Calculated results with some random noise added

α-quartz silica (space group P3_221), S(O)–C(Si) pair
functional: approximate HSE06
remark: C_Si–S_O can rearrange into a lower defect; the host may rearrange around C_Si–S_O(+2)
association energy (C(Si)^{•} + S(O)^{•} → (C(Si)-S(O))^{••}, positive if bound): 1.97 eV

fcc gold (space group Fm-3m), migration of the Sn(Au)–V(Au) pair
functional: approximate r²SCAN
E_mig for 3D diffusion: 0.43 eV

cubic gallium arsenide, Sn(Ga)–Cu(Ga) pair
functional: approximate HSE06
association energy (neutral defects, positive if bound): 1.91 eV

polar orthorhombic hafnium oxide (space group Pca2_1), Ta(Hf)–Al(Hf) pair
functional: approximate HSE06
association energy (Al(Hf)^{×} + Ta(Hf)^{•} → (Al(Hf)-Ta(Hf))^{•}, positive if bound): -0.29 eV

monoclinic zirconia, La(Zr)–Hf(Zr) pair
functional: approximate HSE06
remark: the host may rearrange around La_Zr(+2)
association energy (Fermi level at the host's own trapped hole's level, positive if bound): 0.36 eV

wurtzite AlN (space group P63mc), Zn on Al's site next to Zn on Al's site
functional: approximate HSE06
association energy (neutral defects, positive if bound): 0.32 eV

wurtzite gallium nitride (space group P6_3mc), S(N)–Ge(Ga) pair
functional: approximate HSE06
association energy (Ge(Ga)^{•} + S(N)^{•} → (Ge(Ga)-S(N))^{••}, positive if bound): -0.44 eV

α-SnO (space group P4/nmm), K on Sn's site next to a vacancy of O
functional: approximate HSE06
remark: at or just beyond a band edge in HSE06
trap level E_t − E_v (+/−): 0.2 eV

GaP (space group F-43m), Si migration by the interstitial mechanism, zinc-blende, charge 0
functional: approximate HSE06
E_mig for 3D diffusion: 0.79 eV

fluorite-type calcium fluoride (space group Fm-3m), migration of the Ti(Ca)–V(Ca) pair, net charge 0
functional: approximate HSE06
E_mig for 3D diffusion: 1.72 eV

c-indium oxide, Zn(In)–Hf(In) pair
functional: approximate HSE06
association energy (E_F at the CBM, positive if bound): 0.14 eV

fcc aluminum (space group Fm-3m), migration of the Re(Al)–V(Al) pair
functional: approximate r²SCAN
remark: The lowest form has the vacancy as far from the guest as the definition allows, so they may repel, and be kept together only by the definition
E_mig for 3D diffusion: 2.88 eV

InGaZnO4 (space group P2/m), Sn on In's site next to a vacancy of In, an ordered alloy
functional: approximate HSE06
remark: the host may rearrange around Sn_In–v_In(+1)
trap level E_t − E_v (+/−): 1.11 eV

tetragonal HfSiO4 (hafnium silicate) (space group I4_1/amd), P(Si)–N(O) pair
functional: approximate HSE06
trap depth E_c − E_t (2+/+): 5.89 eV

HfZrO4 (space group Pc), Ga on Hf's site next to W on Hf's site, an ordered alloy
functional: approximate HSE06
remark: a level of Ga_Hf–W_Hf may be missing
trap level E_t − E_v (2+/+): 0.45 eV

α-alumina (space group R-3c), Zn(Al)–C(Al) pair
functional: approximate HSE06
trap level E_t − E_v (2+/+): 0.56 eV

zinc-blende SiGe, F(i)–Sn(Ge) pair, ordered mixed crystal
functional: approximate HSE06
remark: Sn_Ge(0) can rearrange into a lower defect; F_i can rearrange into a lower defect
association energy (Sn(Ge)^{×} + F(i)′ → (Sn(Ge)-F(i))′, positive if bound): -0.04 eV

rhombohedral lanthanum aluminate (space group R-3c), V(O)–Hf(Al) pair
functional: approximate HSE06
association energy (Hf(Al)^{•} + V(O)^{×} → (Hf(Al)-V(O))^{•}, positive if bound): -0.14 eV

2H-tungsten disulfide, V(W)–Mo(W) pair
functional: approximate HSE06
trap depth E_c − E_t (−/2−): 0.68 eV

2H-molybdenum disulfide (space group P6_3/mmc), H(i)–W(Mo) pair
functional: approximate HSE06
association energy (W(Mo)^{×} + H(i)^{×} → (W(Mo)-H(i))^{×}, positive if bound): -0.28 eV

zinc-blende ZnSe (space group F-43m), Li(Zn)–Li(Zn) pair
functional: approximate HSE06
association energy (Li(Zn)′ + Li(Zn)′ + 2 h⁺ → (Li(Zn)-Li(Zn))^{×}, positive if bound): 0.49 eV

bixbyite scandium oxide (space group Ia-3), Cu(i) diffusion, doubly positive, unpaired electrons: 1
functional: approximate r²SCAN
E_mig for 3D diffusion: 0.48 eV

zircon (ZrSiO4), N(O)–F(O) pair
functional: approximate HSE06
remark: F_O–N_O(+5) may not be converged; the host may rearrange around F_O–N_O(+5); the host may rearrange around N_O(+4)
association energy (F(O)^{•} + N(O)^{••••} → (F(O)-N(O))^{•••••}, positive if bound): -1.11 eV

3C-silicon carbide (space group F-43m), Ag(i) diffusion, singly positive
functional: approximate r²SCAN
E_mig for 3D diffusion: 1.23 eV